| Formula | Functional | Remark | Result |
|---|---|---|---|
| Al0.9375Ga0.0625As0.5P0.5/AlAs0.4375P0.5Sb0.0625 on MgS(001) | ML-HSE06 + spin-orbit coupling | this method failed a lab check | valence-band edge of Al₀.₉₃₇₅Ga₀.₀₆₂₅As₀.₅P₀.₅ above that of AlAs₀.₄₃₇₅P₀.₅Sb₀.₀₆₂₅ -0.2 eV |
| InₓAl₁₋ₓAs (x = 0.8125)/InₓAl₁₋ₓSb (x = 0.0625), pseudomorphic on In₀.₀₆₂₅Al₀.₉₃₇₅Sb(001) | ML-HSE06 + spin-orbit coupling | this method failed a lab check | valence-band edge of In₀.₈₁₂₅Al₀.₁₈₇₅As above that of In₀.₀₆₂₅Al₀.₉₃₇₅Sb -0.2 eV |
| MgS₁₋ₓTeₓ (x = 0.6875)/CdS₀.₁₈₇₅Se₀.₃₁₂₅Te₀.₅, pseudomorphic on MgS₀.₃₁₂₅Te₀.₆₈₇₅(001) | ML-HSE06 + spin-orbit coupling | this method failed a lab check | valence-band edge of MgS₀.₃₁₂₅Te₀.₆₈₇₅ above that of CdS₀.₁₈₇₅Se₀.₃₁₂₅Te₀.₅ -0.4 eV |
| Ge/Si₁₋ₓSnₓ (x = 0.03125), pseudomorphic on Si₀.₄₀₆₂₅Ge₀.₅₉₃₇₅(001) | ML-HSE06 + spin-orbit coupling | this method failed a lab check | valence-band edge of Ge above that of Si₀.₉₆₈₇₅Sn₀.₀₃₁₂₅ 0.7 eV |
| In₀.₃₁₂₅Ga₀.₆₈₇₅As₀.₇₅Sb₀.₂₅/GaSb, pseudomorphic on GaSb(001) | ML-HSE06 + spin-orbit coupling | this method failed a lab check | valence-band edge of In₀.₃₁₂₅Ga₀.₆₈₇₅As₀.₇₅Sb₀.₂₅ above that of GaSb -0.2 eV |
| ZnSe₁₋ₓTeₓ (x = 0.3125)/AlₓGa₁₋ₓAs (x = 0.125), pseudomorphic on Si₀.₅Ge₀.₅(110) | ML-HSE06 + spin-orbit coupling | this method failed a lab check | valence-band edge of ZnSe₀.₆₈₇₅Te₀.₃₁₂₅ above that of Al₀.₁₂₅Ga₀.₈₇₅As -0.3 eV |
| GaP/GaSb on GaAs(001) | ML-HSE06 + spin-orbit coupling | this method failed a lab check | valence-band edge of GaP above that of GaSb -1.4 eV |
| Hg₀.₂₅Cd₀.₆₈₇₅Mg₀.₀₆₂₅Se₀.₄₃₇₅Te₀.₅₆₂₅/In₀.₁₂₅Al₀.₇₅Ga₀.₁₂₅As₀.₆₈₇₅Sb₀.₃₁₂₅, pseudomorphic on InAs(001) | ML-HSE06 + spin-orbit coupling | this method failed a lab check | valence-band edge of Hg₀.₂₅Cd₀.₆₈₇₅Mg₀.₀₆₂₅Se₀.₄₃₇₅Te₀.₅₆₂₅ above that of In₀.₁₂₅Al₀.₇₅Ga₀.₁₂₅As₀.₆₈₇₅Sb₀.₃₁₂₅ -0.2 eV |
| GaAs0.5625Sb0.4375/AlAs0.6875Sb0.3125 on InP(110) | ML-HSE06 + spin-orbit coupling | this method failed a lab check | valence-band edge of GaAs₀.₅₆₂₅Sb₀.₄₃₇₅ above that of AlAs₀.₆₈₇₅Sb₀.₃₁₂₅ 0.5 eV |
| InₓAl₁₋ₓAs (x = 0.625)/MgS₁₋ₓTeₓ (x = 0.375), pseudomorphic on GaAs₀.₁₈₇₅Sb₀.₈₁₂₅(001) | ML-HSE06 + spin-orbit coupling | this method failed a lab check | valence-band edge of In₀.₆₂₅Al₀.₃₇₅As above that of MgS₀.₆₂₅Te₀.₃₇₅ 0.9 eV |
| CdTe/Hg0.6875Cd0.3125S0.125Se0.0625Te0.8125 on CdTe(001) | ML-HSE06 + spin-orbit coupling | this method failed a lab check | valence-band edge of CdTe above that of Hg₀.₆₈₇₅Cd₀.₃₁₂₅S₀.₁₂₅Se₀.₀₆₂₅Te₀.₈₁₂₅ -0.3 eV |
| Si₁₋ₓGeₓ (x = 0.40625)/MgS, pseudomorphic on Si(001) | ML-HSE06 + spin-orbit coupling | this method failed a lab check | valence-band edge of Si₀.₅₉₃₇₅Ge₀.₄₀₆₂₅ above that of MgS 2.3 eV |
| GaAs/Al0.4375Ga0.5625As0.5Sb0.5 on MgS(110) | ML-HSE06 + spin-orbit coupling | this method failed a lab check | valence-band edge of GaAs above that of Al₀.₄₃₇₅Ga₀.₅₆₂₅As₀.₅Sb₀.₅ -0.4 eV |
| Si₀.₈₇₅Ge₀.₀₆₂₅Sn₀.₀₆₂₅/Si₁₋ₓGeₓ (x = 0.25), pseudomorphic on Si(001) | ML-HSE06 + spin-orbit coupling | this method failed a lab check | valence-band edge of Si₀.₈₇₅Ge₀.₀₆₂₅Sn₀.₀₆₂₅ above that of Si₀.₇₅Ge₀.₂₅ 0.1 eV |
| CdS/InₓGa₁₋ₓAs (x = 0.8125), pseudomorphic on InP(110) | ML-HSE06 + spin-orbit coupling | this method failed a lab check | valence-band edge of CdS above that of In₀.₈₁₂₅Ga₀.₁₈₇₅As -1.5 eV |
| In₀.₄₃₇₅Ga₀.₅₆₂₅As₀.₆₈₇₅P₀.₃₁₂₅/Al₀.₉₃₇₅Ga₀.₀₆₂₅As₀.₆₈₇₅Sb₀.₃₁₂₅, pseudomorphic on InP(110) | ML-HSE06 + spin-orbit coupling | this method failed a lab check | valence-band edge of In₀.₄₃₇₅Ga₀.₅₆₂₅As₀.₆₈₇₅P₀.₃₁₂₅ above that of Al₀.₉₃₇₅Ga₀.₀₆₂₅As₀.₆₈₇₅Sb₀.₃₁₂₅ 0.0 eV |